Compound, Space group, Theory, Ideal solar cell efficiency for a 0.5 μm thick absorber with direct absorption only [%]
Br7 F9 Pt4, Pm, ML-r2SCAN shifted to the HSE06 gap, 14.6
Ca1 F4 Pd1, Pmna, ML-r2SCAN shifted to the HSE06 gap, 0.5
C1 F5 Ga1 O3 Sr2, P2₁/c, ML-r2SCAN+U shifted to the HSE06 gap, 0.0
Ce1 K4 La3 O8, R3̄m, ML-r2SCAN+rVV10 shifted to the HSE06 gap, 1.4
TmScO3, Pnma, ML-r2SCAN shifted to the HSE06 gap, 0.0
Ra4NiTc2O12, R-3m, ML-r2SCAN+U shifted to the HSE06 gap, 11.3
CoGeH₁₃C₁₉O₅, P2/c, ML-r2SCAN+rVV10 shifted to the HSE06 gap, 3.0
Cr2 Rb2 S6 Sn1, C2/m, ML-r2SCAN shifted to the HSE06 gap, 5.2
Li1 P1 S4 Sc1, Imma, ML-r2SCAN+rVV10 shifted to the HSE06 gap, 8.7
O5 Si1 U1 V1, C2/c, ML-r2SCAN+U shifted to the HSE06 gap, 16.9
Cl5 H6 Mn2 Te1 Y1, Cmc2₁, ML-r2SCAN+rVV10 shifted to the HSE06 gap, 0.2
B8 Br2 H16 O1 S2, C2/c, ML-r2SCAN+rVV10 shifted to the HSE06 gap, 0.0
Gd5 In3 O12, I4, ML-r2SCAN shifted to the HSE06 gap, 0.2
Ag1 Ba1 La1 O2, Cmcm, ML-r2SCAN shifted to the HSE06 gap, 15.3
Ga1 P3 Sr3, Pnma, ML-r2SCAN+rVV10 shifted to the HSE06 gap, 23.0
Sr3O2(BO3), P21/c, ML-r2SCAN shifted to the HSE06 gap, 0.0
Sb2 Se2 Te1 Zr1, C2/m, ML-r2SCAN shifted to the HSE06 gap, 9.3
Cl6 O1 Sr4, P6₃mc, ML-r2SCAN+rVV10 shifted to the HSE06 gap, 0.0
ScTiAsS6, P312, ML-r2SCAN shifted to the HSE06 gap, 19.1
Ag1 Nb1 O6 S1, P3̄1c, ML-r2SCAN shifted to the HSE06 gap, 7.8
CsTlMgBr6, P312, ML-r2SCAN+rVV10 shifted to the HSE06 gap, 6.9
Ca1 Cl6 Ge1 Pb1, P4₂nm, ML-r2SCAN+rVV10 shifted to the HSE06 gap, 0.0
Ge6 O45 Si9 W10, P6₃, ML-r2SCAN shifted to the HSE06 gap, 7.3
Cl1 H3 K1 N1, Cmc2₁, ML-r2SCAN+rVV10 shifted to the HSE06 gap, 0.0
Al1 Li1 Po1 Te1, P4̄m2, ML-r2SCAN+rVV10 shifted to the HSE06 gap, 16.0
Cs2 Hg1 I6 Mn1, C2/m, ML-r2SCAN+U+rVV10 shifted to the HSE06 gap, 19.6
Cs1 H8 Mg2 Na3, P2₁, ML-r2SCAN shifted to the HSE06 gap, 0.0
NLi4ScAs2O7, P-1, ML-r2SCAN shifted to the HSE06 gap, 0.0
O7 Rb6 Ti2, P2₁/c, ML-r2SCAN shifted to the HSE06 gap, 0.0
Hg1 K3 Te3, C2/m, ML-r2SCAN+rVV10 shifted to the HSE06 gap, 26.0
N1 Nb1 O1, I4₁md, ML-r2SCAN shifted to the HSE06 gap, 9.6
La1 Mn2 O36 Sm18, P1, ML-r2SCAN+U shifted to the HSE06 gap, 24.5